Learned estimates of DFT results for materials that may not exist (not first-principles results).

Task: estimate the ML-r2SCAN+rVV10 result for the (001) surface of Ag3Bi4P2 [P-1].
Answer: workfunction 4.15 eV